Rough figures, taken from calculations and perturbed at random

hexagonal boron nitride, Al_B-Al_B complex by approximate HSE06 hybrid DFT (remark: Al_B–Al_B(0) has rearranged away from the named sites) => binding energy (positive if they attract) (Fermi level at mid-gap) 0.45 eV
rhombohedral LaAlO3 (R-3c), Mg on Al's site next to N on O's site by approximate HSE06 hybrid DFT => binding energy (positive if they attract) (Mg_Al(-1) + N_O(+3) → Mg_Al–N_O(+2)) 0.63 eV
4H-silicon carbide (P63mc, hexagonal), V_Si-V_Si complex by approximate HSE06 hybrid DFT (remark: v_Si–v_Si(0) can rearrange into a lower defect; v_Si can rearrange into a lower defect) => binding energy (positive if they attract) (between neutral defects) 0.75 eV
rutile germanium dioxide (P42/mnm, tetragonal), H_i-V_Ge complex by approximate HSE06 hybrid DFT (remark: the host may rearrange around v_Ge–H_i(+1); v_Ge–H_i can rearrange into a lower defect; v_Ge(0) can rearrange into a lower defect; the host may rearrange around v_Ge(0); v_Ge can rearrange into a lower defect) => binding energy (positive if they attract) (Fermi level at the valence band's top) 2.05 eV
zinc-blende gallium arsenide (F-43m, cubic), Cu_Ga-C_As complex by approximate HSE06 hybrid DFT (remark: C_As–Cu_Ga(0) may not be converged) => binding energy (positive if they attract) (C_As(-1) + Cu_Ga(0) + h⁺ → C_As–Cu_Ga(0)) -0.35 eV
diamond-cubic germanium (Fd-3m, cubic), Sb_Ge-N_Ge complex by approximate HSE06 hybrid DFT => binding energy (positive if they attract) (N_Ge(-1) + Sb_Ge(+1) → N_Ge–Sb_Ge(0)) 0.55 eV
wurtzite gallium nitride, H_i-H_i complex by approximate HSE06 hybrid DFT => binding energy (positive if they attract) (Fermi level at mid-gap) -0.39 eV
InGaZnO4 (P2/m), Sn on In's site next to W on In's site, an ordered alloy by approximate HSE06 hybrid DFT => binding energy (positive if they attract) (Sn_In(+1) + W_In(+2) → Sn_In–W_In(+3)) -0.65 eV
monoclinic HZO (Pc, monoclinic), Mg_Hf-Ga_Hf complex, compositionally ordered alloy by approximate HSE06 hybrid DFT (remark: the host may rearrange around Ga_Hf–Mg_Hf(0); the host may rearrange around Mg_Hf(0)) => binding energy (positive if they attract) (Ga_Hf(0) + Mg_Hf(0) → Ga_Hf–Mg_Hf(0)) 1.2 eV
diamond (carbon), P_C-P_C complex by approximate HSE06 hybrid DFT => binding energy (positive if they attract) (P_C(+1) + P_C(+1) → P_C–P_C(+2)) -2.91 eV
monoclinic zirconia, O_i-Ta_Zr complex by approximate HSE06 hybrid DFT => binding energy (positive if they attract) (between neutral defects) 2.08 eV
wurtzite aluminum nitride, V_Al-Ga_Al complex by approximate HSE06 hybrid DFT (remark: Ga_Al–v_Al can rearrange into a lower defect; v_Al can rearrange into a lower defect) => binding energy (positive if they attract) (Fermi level at the conduction band's bottom) -0.17 eV